Estimated by a model fitted to DFT

Task: estimate the surrogate HSE06 hybrid DFT result for As on O's site next to Ge on Si's site in alpha-quartz SiO2 (space group P3221).
Answer: pairing energy for neutral defects (positive means attraction) 0.73 eV

Q: What does ML-estimated HSE06 hybrid DFT give for a manganese-on-carbon substitution neighboring a beryllium-on-silicon substitution in 4H-SiC?
A: The pairing energy for Be_Si^{-1} + Mn_C^{+2} -> (Be_Si-Mn_C)^{+1} (positive means attraction) is 3.78 eV.